These calculated values have been blurred a little, so none is exact.

According to approximate dielectric-dependent hybrid + spin-orbit coupling, the VBO (K0.5Na0.5TaO3 relative to SrTiO3) for the KxNa1−xTaO3 (x = 0.5)–strontium titanate heterointerface, (001) orientation, at the in-plane lattice constant of K0.5Na0.5TaO3 equals about -0.48 eV.
If you need the metastable (6+/5+) charge transition level above the VBM for the V_O–N_O pair in hexagonal La2O3 (P-3m1) (remark: N_O–v_O(+6) has rearranged away from the named sites; N_O–v_O(+6) may not be converged; a level of N_O–v_O may be missing), approximate r2SCAN gives 0.7 eV.
As for diffusion of Al-site Be via Al vacancies in Al2 O3 (R-3c, corundum, charge state -4) (remark: The guest and the vacancy have formal charges of one sign, so they may repel, and be kept together only by the definition), the E_mig within the (0 0 1) plane with approximate HSE06 comes out at about 2.12 eV.
Approximate r2SCAN puts the site energy when replacing arsenic in the second atomic layer of GaAs, with the main interface site taken as zero for selenium substituted for arsenic at the interface of Al0.25Ga0.75As grown on GaAs(001) (1.56×10¹⁴ per cm²) at about -0.02 eV.
Turning to an amorphous Ti0.50(Si,Ge)0.50 contact on Si0.5Ge0.5 (sample 9) with the Ge atom at site 4 of layer 1 (coordinated to 3 Ti, 2 Ge and 1 Si) replaced by Al, the approximate HSE06 + spin-orbit coupling energy change on segregation from the bulk amounts to about -0.89 eV.
The approximate r2SCAN result for the lowest obtained energy ΔE_min at 4.56 Å defect spacing and charge +3, measured from the closest-pair configuration of the Si_Zn–Al_Zn pair in wurtzite ZnO is about -0.78 eV.
